Machine-learning estimates, not calculations

According to surrogate r2SCAN+rVV10, cubic Fe₃Al (100)/cubic AlSb (110) (remark: this method failed a lab check: work of separation) has a work of separation W_sep of 2.04 J/m².
At the surrogate r2SCAN+rVV10 level, C2/m NbSb2(10-1) on I4/mcm Mo5Si3(101) shows a work of separation W_sep of 2.33 J/m².
According to surrogate r2SCAN+rVV10, tetragonal TaAs (103)/orthorhombic Cr₃C₂ (001) has a work of separation W_sep of 3.23 J/m².
According to surrogate r2SCAN+rVV10, trigonal SrMg₂N₂ (0001)/orthorhombic LaOS (111) has a work of separation W_sep of 1.07 J/m².
According to surrogate r2SCAN+rVV10, cubic ZrIr₃ (111)/cubic VN (100) has a work of separation W_sep of 2.88 J/m².
At the surrogate r2SCAN+rVV10 level, P63/mmc Cd(0001) on P42/mnm TaO2(101) shows a work of separation W_sep of 1.05 J/m².
According to surrogate r2SCAN+rVV10, tetragonal BaCu₂O₂ (100)/orthorhombic RbO (011) has a work of separation W_sep of 0.45 J/m².
According to surrogate r2SCAN+rVV10, cubic Ag (111)/hexagonal Pd₂Ge (101̄0) has a work of separation W_sep of 2.32 J/m².
According to surrogate r2SCAN+rVV10, orthorhombic Ni₂Si (101)/orthorhombic TlAgTe (001) (remark: this method failed a lab check: work of separation) has a work of separation W_sep of 1.72 J/m².
At the surrogate r2SCAN+rVV10 level, trigonal Ag₂F (011̄1)/orthorhombic P₂O₅ (100) (remark: this method failed a lab check: work of separation) shows a work of separation W_sep of 0.27 J/m².
According to surrogate r2SCAN+rVV10, cubic FeSi (100)/trigonal MgO₂H₂ (0001) has a work of separation W_sep of 0.46 J/m².
At the surrogate r2SCAN+rVV10 level, tetragonal CaO₂ (001)/hexagonal CaP (101̄0) shows a work of separation W_sep of 2.09 J/m².
According to surrogate r2SCAN+rVV10, Cmce CoGe2(201) on P-6m2 NbN(10-11) has a work of separation W_sep of 3.33 J/m².
According to surrogate r2SCAN+rVV10, Al(111) on ZrSi(111) (FeB structure) (remark: this method has passed no lab check, and failed one on pairs that react) has a work of separation W_sep of 2.21 J/m².
According to surrogate r2SCAN+rVV10, tetragonal PrOCl (001)/hexagonal SrCuAs (101̄0) has a work of separation W_sep of 0.65 J/m².
At the surrogate r2SCAN+rVV10 level, cubic Co₂FeAl (111)/cubic LaSn₃ (100) shows a work of separation W_sep of 3.32 J/m².
At the surrogate r2SCAN+rVV10 level, cubic Cr (100)/cubic ZrMo₂ (110) shows a work of separation W_sep of 3.86 J/m².
At the surrogate r2SCAN+rVV10 level, cubic ScNiSb (110)/cubic PbSe (110) shows a work of separation W_sep of 1.95 J/m².
According to surrogate r2SCAN+rVV10, Fm-3m PtIn2(110) on Fm-3m Pd(110) has a work of separation W_sep of 3.15 J/m².
At the surrogate r2SCAN+rVV10 level, cubic LaMg₃ (100)/orthorhombic Na₃AgO₂ (001) (remark: this method failed a lab check: work of separation) shows a work of separation W_sep of 1.48 J/m².
At the surrogate r2SCAN+rVV10 level, Pm-3m TaIr3(110) on Fm-3m ZrB12(110) shows a work of separation W_sep of 5.29 J/m².
At the surrogate r2SCAN+rVV10 level, tetragonal NbPd₃ (101)/monoclinic Nb₂O₅ (100) (remark: this method failed a lab check: work of separation) shows a work of separation W_sep of 2.75 J/m².
According to surrogate r2SCAN+rVV10, orthorhombic PtGe₂ (110)/tetragonal ZrAl₃ (001) has a work of separation W_sep of 2.06 J/m².
At the surrogate r2SCAN+rVV10 level, rhombohedral B (101̄1)/cubic InAs (110) shows a work of separation W_sep of 1.76 J/m².